Surrogate-model predictions

Crystal & Functional & Remark & Interfacial work of separation [J m⁻²] \\
\hline
P6322 Ni3N(11-21) on Immm Li2PdO2(001) & estimated r2SCAN+rVV10 & this method failed a lab check: work of separation & 0.99 \\
AgLaOS (102) [P4/nmm] covered by LaCuOS (001) [P4/nmm] & estimated r2SCAN+rVV10 & - & 1.47 \\
WS2 (0001) [P63/mmc] covered by SrMg2N2 (0001) [P-3m1] & estimated r2SCAN+rVV10 & - & 0.54 \\
Sn2S3 (001) [Pnma] covered by W2B (211) [I4/mcm] & estimated r2SCAN+rVV10 & this method failed a lab check: work of separation & 1.99 \\